At the ML-r²SCAN and r²SCAN+rVV10 level, PtSnO4 (C2/c) shows an ε_s of 10.2.